Read every value below as a machine-learned estimate of what the stated method would give, not as a calculation or measurement. Some random noise has been added.

The bulk-to-interface segregation energy obtained with surrogate r2SCAN for the Pt2Si/Si(110) heterointerface hosting a single Al interstitial (remark: an idealized interface) is about -3.11 eV.
Estimated interface segregation energy (lowest-energy interface site minus semiconductor bulk site) for the Na_i defect in the interfacial region of Pd2Ge/Si(111) (remark: an idealized interface) (surrogate r2SCAN): -1.2 eV.
[surrogate r2SCAN] The interfacial work of separation (both surfaces relaxed, impurity retained by the one that binds it more strongly) for a layer of Ga(010) on a substrate of Ta-ended tungsten carbide-type TaN(10-11) with a sheet density of 5.2e14 Cl atoms per cm² sandwiched between them (remark: not checked against measurements) is about 0.7 J/m².
In this work, the energy of segregation (dopant at the optimal interface site minus dopant in the semiconductor) for one Pt atom in an interstitial position at the boundary between Si(110) and a film of Be (remark: an idealized interface) at the surrogate r2SCAN level is -2.9 eV.
